Calculated results with some random noise added

| Compound | Space group | Case | Theory | Remark | Result |
|---|---|---|---|---|---|
| α-alumina | R-3c, #167 | germanium–chlorine complex (Ge_Al–Cl_O) | approximate HSE06 | - | binding energy (positive if they attract) (Cl_O(+1) + Ge_Al(-2) → Cl_O–Ge_Al(-1)) 1.97 eV |
| 4H-silicon carbide | - | fluorine–carbon complex (F_C–C_Si) | approximate HSE06 | - | binding energy (positive if they attract) (C_Si(0) + F_C(+1) → C_Si–F_C(+1)) 1.05 eV |
| wurtzite GaN | P63mc | Ge on Ga's site next to interstitial F | approximate HSE06 | F_i can rearrange into a lower defect | binding energy (positive if they attract) (Fermi level at mid-gap) 0.3 eV |
| HfO2 | Pca21 | Mg on Hf's site next to Zr on Hf's site | approximate HSE06 | the host may rearrange around Mg_Hf(0) | binding energy (positive if they attract) (Mg_Hf(0) + Zr_Hf(0) → Mg_Hf–Zr_Hf(0)) 0.8 eV |
| α-quartz SiO2 | P3221 | As on Si's site next to a vacancy of O | approximate HSE06 | - | binding energy (positive if they attract) (between neutral defects) 2.28 eV |
| diamond cubic silicon | Fd-3m, #227 | antimony-vacancy complex (V_Si–Sb_Si) | approximate HSE06 | - | binding energy (positive if they attract) (between neutral defects) 1.96 eV |
| beta-gallium oxide | C2/m, #12 | sulfur–aluminum complex (S_O–Al_Ga) | approximate HSE06 | - | binding energy (positive if they attract) (Al_Ga(0) + S_O(+2) → Al_Ga–S_O(+2)) -0.12 eV |
| HfZrO4 | Pc | N on O's site next to Sc on Hf's site, an ordered alloy | approximate HSE06 | - | binding energy (positive if they attract) (N_O(+3) + Sc_Hf(-1) → N_O–Sc_Hf(+2)) 0.93 eV |
| wurtzite aluminum nitride | P63mc, #186 | hafnium–carbon complex (Hf_Al–C_N) | approximate HSE06 | - | binding energy (positive if they attract) (C_N(+1) + Hf_Al(+1) + h⁺ → C_N–Hf_Al(+3)) -0.12 eV |